compound & symmetry & case & theory & remark & result \\
\hline
Tl electrode on a-Al$_{2}$O$_{3}$, with 2 O/nm² at the interface & - & - & ML-r2SCAN meta-GGA & a learned potential made the glass & unrelaxed W$_{ad}$ 1.44 J m⁻² \\
monoclinic Sr$_{3}$Zn$_{7}$Ga$_{4}$ & C2/m & - & ML-r2SCAN meta-GGA & - & compression modulus 55 GPa \\
KPaO2Se & P4mm & Pa and Se on each other's sites, charge: 0 & ML-r2SCAN meta-GGA & - & formation energy of a close antisite pair 9.46 eV \\
monoclinic Y$_{2}$Pd$_{2}$Al$_{3}$ & C2/m & (20-1) surface & ML-r2SCAN meta-GGA & - & electron work function 3.15 eV \\
AuZn(100)/Si(100) & - & - & ML-r2SCAN+rVV10 & this method failed a lab check & interface separation energy 2.48 J m⁻² \\
double-layer ZrRuS$_{4}$ & - & - & ML-r2SCAN+rVV10 & this method failed a lab check & separation work 0.329 J m⁻² \\
Sn(100) contact to 1L HfS$_{2}$ & - & - & ML-r2SCAN+rVV10 & - & work per unit area to rigidly separate the interface 0.40 J m⁻² \\
hexagonal KAu$_{3}$SeS & P6$_{3}$/mmc & (10-12) surface & ML-r2SCAN+rVV10 & - & surface formation energy 0.42 J m⁻² \\